Crystal  Symmetry  Case  Theory  Remark  Result
Fm-3m YSe(100) on Fm-3m NiO(100)  -  -  ML-r2SCAN+rVV10 with HSE06 band edges  this method failed a lab check  n-type barrier height 2.15 eV
In5P3S3  Pmm2  temperature: 300  ML-DFT (r2SCAN)  -  κL (avg., isotopically pure, 300 K, r2SCAN-BTE) 6.6 W m⁻¹ K⁻¹
interface between CrSi and Si(110), with interfacial Bi  -  -  ML-r2SCAN with HSE06 band edges  this method failed a lab check  n-type barrier height 0.34 eV
monoclinic Cs2TlInCl4  P2/m, no. 10  -  ML-r2SCAN+rVV10  -  me* 0.60 mₑ
Ti5Si3 on GaN(000-1)  -  -  ML-r2SCAN with HSE06 band edges  this method failed a lab check  n-type barrier height 0.80 eV
MgTiMn3Nb2Cr  F-43m  -  ML-DFT (r2SCAN)  -  bulk modulus K 100 GPa
YGa0.75Lu0.25O3/BiAl0.25Sc0.75O3 heterostructure, coherently strained to (001)-oriented SrTiO3  -  -  an ML model of a dielectric-dependent hybrid with spin–orbit coupling  this method failed a lab check  hole barrier from YGa0.75Lu0.25O3 into BiAl0.25Sc0.75O3 -0.92 eV
Sc3W8N16  R-3m  -  ML-DFT (r2SCAN)  -  G 188 GPa